Q: What does ML-HSE06 + spin-orbit coupling give for the GaSb₀.₃₁₂₅As₀.₆₈₇₅/GaSb heterojunction (substrate: InP(001))?
A: The estimated energy gap of GaSb is 0.7 eV.